Machine-learning estimates, not calculations

tetragonal ZrO2 in P4_2/nmc, V_Zr-mediated Ga_Zr diffusion, net charge -5 / ML-predicted r²SCAN / migration barrier 2.61 eV
GaSb in F-43m, C migration by the interstitial mechanism, zinc-blende, charge -2 / ML-estimated r²SCAN / migration barrier 0.74 eV
corundum Al2O3 in R-3c, migration of the zinc interstitial, net charge 0 / ML-r²SCAN / migration barrier 1.47 eV
hexagonal BN in P6_3/mmc, migration of the lutetium interstitial, triply positive / surrogate r²SCAN / migration barrier 0.97 eV
SnO2 in P42/mnm, Br migration by the interstitial mechanism, rutile, charge -1 / estimated HSE06 / migration barrier 0.4 eV
4H-SiC in P6_3mc, migration of the nitrogen interstitial, singly positive / ML-HSE06 / migration barrier 2.57 eV
GeO2 in P3121, Sb migration by the interstitial mechanism, α-quartz, charge +5 / surrogate r²SCAN / migration barrier 1.66 eV
bixbyite Sc2O3 in Ia-3, V_Sc-mediated Y_Sc diffusion, triply negative / estimated r²SCAN / migration barrier 2.66 eV
rhombohedral YOF in R-3m, migration of the arsenic interstitial, singly negative / surrogate HSE06 / migration barrier 1.16 eV
polar orthorhombic HfO2 in Pca2_1, V_O-mediated As_O diffusion, singly negative / ML-predicted r²SCAN / migration barrier 3 eV
zincblende AlAs in F-43m, migration of the oxygen interstitial, net charge 0 / ML-r²SCAN / migration barrier 2.06 eV
orthorhombic YF3 in Pnma, migration of the iron interstitial, singly positive / estimated r²SCAN / migration barrier 1.07 eV
wurtzite ZnO in P6_3mc, migration of the scandium interstitial, singly positive / ML-predicted r²SCAN / migration barrier 1.04 eV
wurtzite BeO in P6_3mc, V_Be-mediated Ti_Be diffusion, doubly negative / surrogate HSE06 / migration barrier 2.4 eV
bixbyite In2O3 in Ia-3, migration of the phosphorus interstitial, triply positive / ML-HSE06 / migration barrier 1.61 eV
TiN in Fm-3m, Al migration by the vacancy mechanism, rock-salt, on N's site, paired with a vacancy of N / ML-predicted r²SCAN / migration barrier 3.79 eV
zincblende ZnTe in F-43m, migration of the vanadium interstitial, net charge 0 / ML-estimated r²SCAN / migration barrier 1.04 eV
zincblende ZnS in F-43m, migration of the silicon interstitial, doubly negative / ML-predicted r²SCAN / migration barrier 0.99 eV
bixbyite Y2O3 in Ia-3, migration of the gold interstitial, triply positive / ML-predicted r²SCAN / migration barrier 1.6 eV
orthorhombic Si2N2O in Cmc2_1, migration of the iodine interstitial, singly negative / ML-estimated HSE06 / migration barrier 0.79 eV
wurtzite AlN in P6_3mc, migration of the silver interstitial, doubly positive / estimated HSE06 / migration barrier 1.15 eV
fcc Pt in Fm-3m, V_Pt-mediated Ga_Pt diffusion / ML-r²SCAN / migration barrier 1.27 eV
cuprite Cu2O in Pn-3m, migration of the tin interstitial, net charge +4 / ML-r²SCAN / migration barrier 1.04 eV
ordered ferroelectric Hf0.5Zr0.5O2 in Pc, migration of the tantalum interstitial, net charge +5 / surrogate HSE06 / migration barrier 2.57 eV